Estimates for ideal, clean interfaces

[ML-r2SCAN+rVV10] Cu(001)/Pd-terminated PdCoO2(0001) (remark: this method has passed no lab check, and failed one on pairs that react): reversible work per unit area to separate the interface into two free surfaces = 4.42 J/m2
[ML-r2SCAN+rVV10] orthorhombic YSi(010)/cubic ThRh3(111) stack: work per unit area to separate the interface into two free surfaces = 2.77 J/m2
[ML-r2SCAN+rVV10] hexagonal Mo2GaC(0001)/cubic Mo(110) stack: work per unit area to separate the interface into two free surfaces = 5.57 J/m2
[ML-r2SCAN+rVV10] Fd-3m Ti2C(100) on I-42d ZnSnAs2(100) (remark: this method failed a lab check: work of separation): work per unit area to separate the interface into two free surfaces = 2.3 J/m2
[ML-r2SCAN+rVV10] trigonal CaCd2As2(10-11)/tetragonal AuBr(001) stack: work per unit area to separate the interface into two free surfaces = 0.29 J/m2
[ML-r2SCAN+rVV10] cubic Pd3Sn(100)/cubic LiI(100) stack (remark: this method failed a lab check: work of separation): work per unit area to separate the interface into two free surfaces = 1.04 J/m2
[ML-r2SCAN+rVV10] tetragonal Mo2N(100)/orthorhombic Cs2Se3(010) stack (remark: this method failed a lab check: work of separation): work per unit area to separate the interface into two free surfaces = 1.3 J/m2
[ML-r2SCAN+rVV10] orthorhombic PbCl2(100)/cubic CdTe(100) stack: work per unit area to separate the interface into two free surfaces = 0.44 J/m2
[ML-r2SCAN+rVV10] Fm-3m Li2Te(110) on Fm-3m LuN(100): work per unit area to separate the interface into two free surfaces = 0.58 J/m2
[ML-r2SCAN+rVV10] cubic LaMg3(100)/trigonal BaSb2O6(10-12) stack (remark: this method failed a lab check: work of separation): work per unit area to separate the interface into two free surfaces = 3.36 J/m2
[ML-r2SCAN+rVV10] P-3m1 CaMg2As2(0001) on R-3m Cs2O(0001): work per unit area to separate the interface into two free surfaces = 0.21 J/m2
[ML-r2SCAN+rVV10] orthorhombic PtSi(101)/cubic Nb(100) stack: work per unit area to separate the interface into two free surfaces = 4.03 J/m2
[ML-r2SCAN+rVV10] Pca21 ZrO2(100) on Pnma Cd2GeAs4(001): work per unit area to separate the interface into two free surfaces = 0.63 J/m2
[ML-r2SCAN+rVV10] cubic ThTe(111)/tetragonal NbPd3(101) stack: work per unit area to separate the interface into two free surfaces = 3.37 J/m2
[ML-r2SCAN+rVV10] Sr(111)/zinc blende-structured BN(110) (remark: this method failed its lab check): reversible work per unit area to separate the interface into two free surfaces = 1.39 J/m2
[ML-r2SCAN+rVV10] hexagonal AuSn(10-10)/tetragonal Nb3Si2(100) stack: work per unit area to separate the interface into two free surfaces = 2.55 J/m2
[ML-r2SCAN+rVV10] Pm-3m ZrRh3(100) on P-6m2 NbN(10-10): work per unit area to separate the interface into two free surfaces = 3.35 J/m2
[ML-r2SCAN+rVV10] tetragonal Ni2B(101)/tetragonal W5Si3(100) stack: work per unit area to separate the interface into two free surfaces = 3.51 J/m2
[ML-r2SCAN+rVV10] tetragonal ZrS(001)/cubic V(100) stack: work per unit area to separate the interface into two free surfaces = 2.48 J/m2
[ML-r2SCAN+rVV10] cubic BaMoO3(110)/orthorhombic LaFeO3(100) stack (remark: this method failed a lab check: work of separation): work per unit area to separate the interface into two free surfaces = 3.01 J/m2
[ML-r2SCAN+rVV10] In(101)/SnO2(101) (remark: this method failed a lab check: a work of adhesion's change between two substrates): reversible work per unit area to separate the interface into two free surfaces = 1.35 J/m2
[ML-r2SCAN+rVV10] rhombohedral PtCoO2(0001)/rhombohedral Ba3Nb2O8(0001) stack (remark: this method failed a lab check: work of separation): work per unit area to separate the interface into two free surfaces = 0.85 J/m2
[ML-r2SCAN+rVV10] rhombohedral Zr3O(10-11)/cubic Ni3Si(110) stack: work per unit area to separate the interface into two free surfaces = 4.41 J/m2
[ML-r2SCAN+rVV10] CuAu(101)/Mo2N(101) (remark: this method has passed no lab check, and failed one on pairs that react): reversible work per unit area to separate the interface into two free surfaces = 2.68 J/m2